Machine-learning estimates for known or invented materials:

## BaCoTeSe (space group P21/c), at 300 K
ML-r²SCAN+U results
monoisotopic lattice thermal conductivity: 1.06 W/(m·K)

## BGa2AlO6 (space group C2/c)
ML-DFT (r2SCAN) results
r2SCAN-BTE orientationally averaged lattice thermal conductivity at 300 K in the isotopically pure limit: 14.4 W/(m·K)